Task: estimate the ML-HSE06 hybrid DFT result for MnTiF<sub>6</sub> (space group R-3).
Answer: predicted E<sub>g</sub> 3.93 eV

Q: What does ML-r2SCAN+D3 give for amorphous As44Si9Sb29S18 (remark: a learned potential made the glass)?
A: The E<sub>form</sub> is -0.04 eV/atom.

Q: What does ML-HSE06 + spin-orbit coupling give for the In<sub>0.9375</sub>Ga<sub>0.0625</sub>As<sub>0.5</sub>P<sub>0.4375</sub>Sb<sub>0.0625</sub>/AlAsSb (Sb content 87.5%) heterojunction grown on GaSb(001) (remark: this method failed a lab check)?
A: The VBO (In<sub>0.9375</sub>Ga<sub>0.0625</sub>As<sub>0.5</sub>P<sub>0.4375</sub>Sb<sub>0.0625</sub> − AlAs<sub>0.125</sub>Sb<sub>0.875</sub>) is -0.14 eV.

Q: What does ML-r2SCAN+rVV10 with HSE06 band edges give for a Ta<sub>2</sub>C (0001) contact to Rb<sub>2</sub>Se (111) (remark: this method failed a lab check)?
A: The Schottky barrier height for electrons is 0.27 eV.

Q: What does ML-r2SCAN meta-GGA give for Rb3Cr2H9 (space group P63/mmc)?
A: The average electron effective mass is 2.50 m0.

Task: estimate the ML-RPBE result for RbCuSe(0001) (space group P6<sub>3</sub>/mmc).
Answer: RPBE ΔE<sub>ads</sub>(*H) 0.50 eV

Task: estimate the ML-r2SCAN meta-GGA result for La<sub>5</sub>Pt<sub>2</sub>In (space group I4/mcm).
Answer: plasma frequency ω<sub>p</sub> 2.15 eV

Task: estimate the ML-r2SCAN meta-GGA result for amorphous Ge40Sb16Sn16Te28 (remark: a learned potential made the glass).
Answer: low-frequency dielectric constant 36.8

Q: What does ML-HSE06 hybrid DFT give for Hf2GeO6 (space group P21/c)?
A: The predicted E<sub>g</sub> is 5.90 eV.

Task: estimate the ML-r2SCAN+rVV10 with HSE06 band edges result for Br at the Se position (BrSe) in InSiSe<sub>3</sub> (space group P-31m) (defect formation energy minimized over growth conditions) (remark: further charges may be stable).
Answer: defect formation energy at mid-gap 0.22 eV

Q: What does ML-r2SCAN+rVV10 give for a rock-salt NbN (100)/trigonal La<sub>2</sub>O<sub>3</sub> (0001) junction (remark: this method failed a lab check)?
A: The separation work is 1.37 J/m^2.

Q: What does an ML model of the study of a defect (r2SCAN+rVV10, against HSE06's band edges) give for interstitial H in CuHg2Mg2GaTe6 (space group P-1) (remark: further charges may be stable)?
A: The defect formation energy (DFE) with E<sub>F</sub> at the center of the band gap, under defect-favoring growth conditions is 1.56 eV.